Machine-learning estimates for real and hypothetical materials (not first-principles results):

[ML-DFT (r2SCAN)] Ca/a-Al2O3 gate stack, interfacial oxygen 2 nm⁻² (remark: a learned potential made the glass): unrelaxed W_sep = 2.86 J/m²